A fitted model's guesses (not simulated directly).

When a Ti-on-Nb substitution (Ti$_\text{Nb}$) in NbDySr$_{2}$O$_{6}$ [P2$_{1}$/c] is calculated with ML-hybrid DFT (HSE06) (remark: further charges may be stable; 4f levels left out), the (0/1+) level relative to the valence band maximum is 0.99 eV. We ran ML-r²SCAN with HSE06 band edges on a N-on-S substitution (N$_\text{S}$) in RbBS$_{3}$ [P2$_{1}$/c] (remark: further charges may be stable) and found that its (0/1+) level relative to the valence band maximum is 0.55 eV. When H on O's site in LaAlO3 [R-3c] is calculated with ML-r²SCAN with HSE06 band edges (remark: further charges may be stable), the (0/1+) level relative to the valence band maximum is 4.75 eV. We ran ML-hybrid DFT (HSE06) on Ge on O's site in YZnAsO [P4/nmm] (remark: further charges may be stable) and found that its (0/1+) level relative to the valence band maximum is 0.52 eV. When As on Si's site in GeSi8As7 [P2/m] is calculated with ML-hybrid DFT (HSE06) (remark: further charges may be stable), the (0/1+) level relative to the valence band maximum is 1.01 eV. We ran ML-DD-RSH-CAM on F vacancy in Fr2YbAgF6 [Fm-3m] (remark: further charges may be stable) and found that its (0/1+) level relative to the valence band maximum is 4.99 eV. We ran ML-hybrid DFT (HSE06) on an O-on-S substitution (O$_\text{S}$) in TaAg$_{3}$S$_{4}$ [P-43m] (remark: further charges may be stable) and found that its (0/1+) level relative to the valence band maximum is 0.01 eV. When Al on Zn's site in ZnIn2Se2S2 [P1] is calculated with ML-hybrid DFT (HSE06) (remark: further charges may be stable), the (0/1+) level relative to the valence band maximum is 2.17 eV.